Estimated by a model fitted to DFT

Within ML-predicted HSE, substitutional Si on the O site neighboring substitutional Zn on the Ge site in tetragonal germanium oxide is found to have a complex binding energy (Fermi level at the valence band maximum, energy released on pairing) of 3.43 eV.

Within surrogate HSE, Be on Ga's site next to P on Ga's site in β-Ga2O3 (space group C2/m) is found to have a complex binding energy (Be_Ga^{-1} + P_Ga^{0} ⇌ (Be_Ga-P_Ga)^{-1}, energy released on pairing) of 0.22 eV.

Within ML-predicted HSE, substitutional Nb on the C site neighboring substitutional Sc on the Si site in 4H-carborundum (space group P63mc) is found to have a complex binding energy (Nb_C^{+1} + Sc_Si^{0} ⇌ (Nb_C-Sc_Si)^{+1}, energy released on pairing) of 1.45 eV.

Within surrogate HSE, substitutional Ta on the Hf site neighboring substitutional W on the Hf site in ferroelectric orthorhombic hafnium dioxide is found to have a complex binding energy (Ta_Hf^{-4} + W_Hf^{-4} ⇌ (Ta_Hf-W_Hf)^{-8}, energy released on pairing) of -1.08 eV.

Within ML-predicted HSE, substitutional K on the Ga site neighboring substitutional S on the As site in zinc-blende gallium monoarsenide (space group F-43m) is found to have a complex binding energy (neutral pair from neutral constituents, energy released on pairing) of 2.03 eV.

An O vacancy neighboring an interstitial Ni atom in c-indium sesquioxide was studied in estimated HSE, where its complex binding energy (V_O^{+2} + Ni_i^{+2} ⇌ (V_O-Ni_i)^{+4}, energy released on pairing) equals -1.34 eV.

Within ML-HSE, a substitutional Pt atom neighboring a substitutional vanadium atom in diamond cubic elemental silicon (space group Fd-3m) is found to have a complex binding energy (Pt_Si^{0} + vanadium_Si^{+1} ⇌ (Pt_Si-vanadium_Si)^{+1}, energy released on pairing) of 0.88 eV.

Within ML-predicted HSE, substitutional Sc on the Mo site neighboring substitutional Ti on the Mo site in molybdenite (molybdenum(IV) sulfide) (space group P63/mmc) is found to have a complex binding energy (Sc_Mo^{-1} + Ti_Mo^{-1} ⇌ (Sc_Mo-Ti_Mo)^{-2}, energy released on pairing) of -0.11 eV.

Within estimated HSE, substitutional Mo on the In site neighboring substitutional Se on the P site in zinc-blende indium monophosphide is found to have a complex binding energy (Fermi level in the middle of the gap, energy released on pairing) of -0.09 eV.

Within surrogate HSE, Ag on Ga's site next to La on Zn's site in InGaZnO4 (space group P2/m) (an ordered alloy) is found to have a complex binding energy (Ag_Ga^{0} + La_Zn^{+1} ⇌ (Ag_Ga-La_Zn)^{+1}, energy released on pairing) of 0.31 eV.

Substitutional As on the Ga site neighboring an interstitial Li atom in alpha-gallium mononitride was studied in surrogate HSE, where its complex binding energy (neutral pair from neutral constituents, energy released on pairing) equals 0.4 eV.

Within ML-predicted HSE, substitutional La on the Zn site neighboring substitutional N on the O site in wurtzite zinc monoxide (space group P63mc) is found to have a complex binding energy (La_Zn^{+1} + N_O^{+2} ⇌ (La_Zn-N_O)^{+3}, energy released on pairing) of -0.38 eV.

Substitutional Ca on the Al site neighboring substitutional Zn on the Al site in alpha-aluminium oxide (space group R-3c) was studied in surrogate HSE, where its complex binding energy (Ca_Al^{-1} + Zn_Al^{0} ⇌ (Ca_Al-Zn_Al)^{-1}, energy released on pairing) equals 0.39 eV.

Within estimated HSE, substitutional Ga on the Al site neighboring substitutional P on the Al site in wurtzite aluminium nitride is found to have a complex binding energy (Ga_Al^{0} + P_Al^{-2} ⇌ (Ga_Al-P_Al)^{-2}, energy released on pairing) of 0.17 eV.

A vacancy of Zr next to interstitial Cu in HfZrO4 (space group Pc) (an ordered alloy) was studied in ML-predicted HSE, where its complex binding energy (V_Zr^{0} + Cu_i^{+2} ⇌ (V_Zr-Cu_i)^{+2}, energy released on pairing) equals 1.88 eV.

Within ML-HSE, Mg on Zr's site next to interstitial Be in monoclinic ZrO2 (space group P21/c) is found to have a complex binding energy (Mg_Zr^{-2} + Be_i^{+2} ⇌ (Mg_Zr-Be_i)^{0}, energy released on pairing) of 1.67 eV.

Within ML-estimated HSE, In on Ge's site next to Zn on Ge's site in diamond-cubic Ge (space group Fd-3m) is found to have a complex binding energy (In_Ge^{-1} + Zn_Ge^{-2} + 2 h⁺ ⇌ (In_Ge-Zn_Ge)^{-1}, energy released on pairing) of 0.06 eV.

Within estimated HSE, substitutional La on the Sn site neighboring an interstitial N atom in rutile tin(IV) oxide (space group P42/mnm) is found to have a complex binding energy (La_Sn^{-1} + N_i^{0} ⇌ (La_Sn-N_i)^{-1}, energy released on pairing) of 0.39 eV.

Within ML-predicted HSE, N on O's site next to P on O's site in α-quartz SiO2 (space group P3221) is found to have a complex binding energy (N_O^{0} + P_O^{+1} ⇌ (N_O-P_O)^{+1}, energy released on pairing) of 2.38 eV.

Within ML-HSE, substitutional F on the Se site neighboring a Se vacancy in sphalerite zinc monoselenide is found to have a complex binding energy (Fermi level at the conduction band minimum, energy released on pairing) of 0.85 eV.

Substitutional Br on the Te site neighboring substitutional Na on the Cd site in zinc-blende cadmium(II) telluride (space group F-43m) was studied in ML-HSE, where its complex binding energy (Fermi level in the middle of the gap, energy released on pairing) equals 0.74 eV.

Substitutional P on the Si site neighboring an interstitial vanadium atom in β-trisilicon tetranitride was studied in ML-HSE, where its complex binding energy (P_Si^{-1} + vanadium_i^{0} ⇌ (P_Si-vanadium_i)^{-1}, energy released on pairing) equals 2.69 eV.

Substitutional As on the O site neighboring substitutional In on the Ti site in rutile titanium(IV) oxide was studied in ML-estimated HSE, where its complex binding energy (neutral pair from neutral constituents, energy released on pairing) equals 1.89 eV.

Within ML-estimated HSE, substitutional Sn on the La site neighboring substitutional W on the Al site in rhombohedral lanthanum aluminum oxide is found to have a complex binding energy (Sn_La^{0} + W_Al^{+1} ⇌ (Sn_La-W_Al)^{+1}, energy released on pairing) of 0.65 eV.